Estimates for ideal, clean interfaces

When Pnma PtGe(101) on P42/mnm MgF2(110) is calculated with surrogate r²SCAN+rVV10 (remark: this method failed a lab check: work of separation), the interfacial work of separation is 0.42 J m⁻². We ran surrogate r²SCAN+rVV10 on the HoTe(100)/ZrGeO₄(001) interface (remark: this method failed a lab check: work of separation) and found that its interfacial work of separation is 1.09 J m⁻². When the MgF₂(101)/AlTaO₄(001) interface is calculated with surrogate r²SCAN+rVV10, the interfacial work of separation is 2.18 J m⁻². We ran surrogate r²SCAN+rVV10 on the Ta₂GaC(0001)/BiFeO₃(112̄0) interface (remark: this method failed a lab check: work of separation) and found that its interfacial work of separation is 3.98 J m⁻². When the YIr₂(100)/PtGe₂(110) interface is calculated with surrogate r²SCAN+rVV10, the interfacial work of separation is 3.12 J m⁻². We ran surrogate r²SCAN+rVV10 on the MnIr(110)/Rh₂P(110) interface and found that its interfacial work of separation is 4.09 J m⁻². We ran surrogate r²SCAN+rVV10 on the ScSb(100)/K₂PtS₂(011) interface (remark: this method failed a lab check: work of separation) and found that its interfacial work of separation is 0.35 J m⁻². When P6/mmm YCu5(10-10) on P6/mmm TaB2(10-12) is calculated with surrogate r²SCAN+rVV10, the interfacial work of separation is 3.3 J m⁻². When the LaNi₂(111)/YbIn(100) interface is calculated with surrogate r²SCAN+rVV10, the interfacial work of separation is 2.36 J m⁻². We ran surrogate r²SCAN+rVV10 on the RuB₂(110)/Au(110) interface and found that its interfacial work of separation is 2.68 J m⁻². When NaTaO₃(120) with a Ce(111) overlayer is calculated with surrogate r²SCAN+rVV10 (remark: this method failed a lab check: a work of adhesion's change between two substrates), the interfacial work of separation is 1.89 J m⁻². When the Mn₃Ga(001)/TaN(101̄1) [P6̄2m] interface is calculated with surrogate r²SCAN+rVV10, the interfacial work of separation is 3.26 J m⁻². We ran surrogate r²SCAN+rVV10 on V-terminated SrVO₃(001) with a Ni(111) overlayer (remark: this method has passed no lab check, and failed one on pairs that react) and found that its interfacial work of separation is 1.8 J m⁻². We ran surrogate r²SCAN+rVV10 on the Nb₃Ge(100)/Ni₂Si(100) interface and found that its interfacial work of separation is 4.68 J m⁻². We ran surrogate r²SCAN+rVV10 on WO₃(010) with a Ce(111) overlayer (remark: this method failed a lab check: a work of adhesion's change between two substrates) and found that its interfacial work of separation is 3.06 J m⁻². We ran surrogate r²SCAN+rVV10 on the Nb(111)/InSe(0001) [P6₃/mmc] interface (remark: this method failed a lab check: work of separation) and found that its interfacial work of separation is 2.6 J m⁻². When the NaMgF₃(010)/TiO₂(112) [I4₁/amd] interface is calculated with surrogate r²SCAN+rVV10, the interfacial work of separation is 1.14 J m⁻². We ran surrogate r²SCAN+rVV10 on the TiRe(111)/Cu₃Au(110) interface and found that its interfacial work of separation is 4.32 J m⁻². We ran surrogate r²SCAN+rVV10 on the Er(0001)/FeAl₆(001) interface and found that its interfacial work of separation is 3.1 J m⁻². When the Gd₂BiO₂(001)/HoRh(100) interface is calculated with surrogate r²SCAN+rVV10, the interfacial work of separation is 3.15 J m⁻². We ran surrogate r²SCAN+rVV10 on the RhTe(101̄0)/AlInAs₂(112) [zincblende (110)] interface (remark: this method failed a lab check: work of separation) and found that its interfacial work of separation is 1.12 J m⁻². We ran surrogate r²SCAN+rVV10 on the LuRh₂(110)/Ti₃Al(0001) interface and found that its interfacial work of separation is 4.83 J m⁻². We ran surrogate r²SCAN+rVV10 on P63/mmc Be(0001) on Pm-3m AuZn(111) and found that its interfacial work of separation is 2.31 J m⁻². We ran surrogate r²SCAN+rVV10 on the Rh(100)/LaOS(201) interface (remark: this method failed a lab check: work of separation) and found that its interfacial work of separation is 2.01 J m⁻².